According to ML-HSE06, Hg2MgO2S (Cmc2_1) has an estimated energy gap of 1.00 eV. According to ML-evGW0, GaNaO2 (R-3m) has an estimated energy gap of 6.37 eV. At the ML-HSE06 level, Ga4Sr6Na6Ge3Te9 (Amm2) shows an estimated energy gap of 0.85 eV. At the ML-GW (G0W0 from r2SCAN) level, Tl9La4Cs3O24 (Ia-3) shows an estimated energy gap of 0.89 eV. According to ML-HSE06, C2H8Br3AlNO (P-1) has an estimated energy gap of 5.71 eV. According to ML-HSE06, Rh4Ti9Y4O30 (C2/m) has an estimated energy gap of 2.87 eV. According to ML-HSE06, Rb2UTe3 (C2/m) has an estimated energy gap of 1.92 eV. According to ML-HSE06, Be4Si2BPN8 (P1) has an estimated energy gap of 6.34 eV. According to ML-HSE06, CsW2O6 (I41/amd) has an estimated energy gap of 0.00 eV. At the ML-HSE06 level, CaSr5Te6 (C2/m) shows an estimated energy gap of 2.43 eV. At the ML-HSE06 level, Cu6SiNi3Ge2O15 (I4mm) shows an estimated energy gap of 2.93 eV. At the ML-HSE06 level, SnLiF6 (P-1) shows an estimated energy gap of 4.35 eV. According to ML-HSE06, TiRb2Cs2O4 (P-1) has an estimated energy gap of 4.21 eV. According to ML-HSE06, ZnSiAs2 (P-42c) has an estimated energy gap of 1.08 eV. At the ML-HSE06 level, GeSbTe8As4 (P-1) shows an estimated energy gap of 0.32 eV. According to ML-DD-RSH-CAM with spin-orbit coupling, Sr2Ge2ReF13 (P-1) has an estimated energy gap of 5.58 eV. At the ML-HSE06 level, Al3Ca3SbAs2S3 (Pmn2_1) shows an estimated energy gap of 1.61 eV. At the ML-HSE06 level, ErO4C (Cm) (remark: 4f levels left out) shows an estimated energy gap of 4.55 eV. According to ML-DD-RSH-CAM with spin-orbit coupling, AlInZn3O6 (R3m) has an estimated energy gap of 4.62 eV. According to ML-HSE06, Ti2Hg3K2S8 (Cm) has an estimated energy gap of 2.40 eV. According to ML-HSE06, Ca3InGaP4 (R3) has an estimated energy gap of 1.87 eV. At the ML-HSE06 level, KGaTe2O6 (Cmcm) shows an estimated energy gap of 4.72 eV. According to an ML model of an optimally tuned hybrid, Mn4N3 (C2/m) has an estimated energy gap of 0.81 eV. At the ML-HSE06 level, PtY2Se4 (P-1) shows an estimated energy gap of 1.33 eV.